Estimates from a network trained on simulations for possibly hypothetical materials (not simulated directly).

melt-quenched amorphous Al16.7Hf15.3Nb3.6O64.5 | ML-r²SCAN with HSE06's shift (remark: a learned potential made the glass; this method failed a lab check) | predicted Eg (Tauc): 4.47 eV
amorphous Mg42Sn25Zn20W13 oxide | ML-r²SCAN with HSE06's shift (remark: a learned potential made the glass; this method failed a lab check) | predicted Eg (Tauc): 3.72 eV